These calculated values have been blurred a little, so none is exact.

For the In0.75Ga0.25As0.8125P0.1875–GaSb0.3125As0.6875 heterointerface on InP(001), the hole barrier from In0.75Ga0.25As0.8125P0.1875 into GaAs0.6875Sb0.3125 at the approximate HSE06+SOC level of theory is about -0.24 eV.
Result for the PbSn0.25Hf0.75O3–Ca0.5Sr0.5HfO3 heterointerface on Sr0.5Ca0.5HfO3(001), approximate dielectric-dependent hybrid+SOC level, hole barrier from PbHf0.75Sn0.25O3 into Sr0.5Ca0.5HfO3: 1.0 eV.
Next is the LaScO3–LaIn0.75Sc0.25O3 heterointerface on LaSc0.25In0.75O3(001), where approximate dielectric-dependent hybrid+SOC puts the hole barrier from LaScO3 into LaSc0.25In0.75O3 at 0.07 eV.
Result for the Ga0.875Al0.125N–AlN heterointerface on AlN(0001) (remark: this method failed a lab check: barrier for holes), approximate HSE06+SOC level, hole barrier from Al0.125Ga0.875N into AlN: about 0.74 eV.
The approximate HSE06+SOC functional places the hole barrier from In0.3125Ga0.6875As into Al0.8125Ga0.1875As0.8125Sb0.1875 for the Ga0.6875In0.3125As–Al0.8125Ga0.1875As0.8125Sb0.1875 heterointerface on InP(001) at about 0.03 eV.
If approximate HSE06+SOC is used for the In0.6875Ga0.3125As0.6875Sb0.3125–GaSb heterointerface on GaSb(001), the resulting hole barrier from In0.6875Ga0.3125As0.6875Sb0.3125 into GaSb is about -0.21 eV.
Property: hole barrier from In0.75Al0.25As0.9375P0.0625 into In0.4375Al0.5625As; system: In0.75Al0.25As0.9375P0.0625/In0.4375Al0.5625As on InP(001); approximate HSE06+SOC value: 0.2 eV.
We consider the In0.25Al0.6875Ga0.0625P–GaAs heterointerface on In0.25Al0.75P(110), for which the approximate HSE06+SOC hole barrier from In0.25Al0.6875Ga0.0625P into GaAs is -0.82 eV.
Density functional theory with approximate HSE06+SOC puts the hole barrier from In0.25Ga0.75Sb into In0.75Al0.25As0.6875Sb0.3125 for the Ga0.75In0.25Sb–In0.75Al0.25As0.6875Sb0.3125 heterointerface on InP0.75Sb0.25(110) at about 0.41 eV.
The approximate HSE06+SOC data give the hole barrier from Al0.5625Ga0.4375N into In0.25Ga0.75N for the Ga0.4375Al0.5625N–Ga0.75In0.25N heterointerface on GaN(10−10) (remark: this method failed a lab check: barrier for holes) as about -0.6 eV.
The short answer is that the approximate HSE06+SOC hole barrier from Zn0.4375Cd0.125Mg0.4375S0.125Se0.8125Te0.0625 into MgSe for the Zn0.4375Cd0.125Mg0.4375S0.125Se0.8125Te0.0625–MgSe heterointerface on InP(001) is about 0.5 eV.
[approximate HSE06+SOC] The hole barrier from In0.5625Ga0.4375As0.875Sb0.125 into In0.375Al0.625As0.5625Sb0.4375 for In0.5625Ga0.4375As0.875Sb0.125/In0.375Al0.625As0.5625Sb0.4375 on InP(001) is 0.23 eV.
In this work, the hole barrier from Zn0.3125Cd0.6875S into GaAs0.9375Sb0.0625 for the Cd0.6875Zn0.3125S–GaSb0.0625As0.9375 heterointerface on GaAs(110) at the approximate HSE06+SOC level is about -1.6 eV.
In the case of the Al0.9375In0.0625As–In0.5625Al0.4375As0.375P0.625 heterointerface on GaAs(110), the hole barrier from In0.0625Al0.9375As into In0.5625Al0.4375As0.375P0.625 from approximate HSE06+SOC is -0.06 eV.
For the In0.5Al0.125Ga0.375As–InP heterointerface on InP(001), the hole barrier from In0.5Al0.125Ga0.375As into InP at the approximate HSE06+SOC level of theory is 0.45 eV.
